Estimated by a model fitted to DFT

Q: What does surrogate HSE06 give for a Lu atom occupying an Al lattice site paired with a Li atom occupying a La lattice site (Lu_{Al}–Li_{La}) in rhombohedral perovskite LAO (remark: shallow levels aren't counted)?
A: The (0/−1) acceptor level above the valence band is 0.94 eV.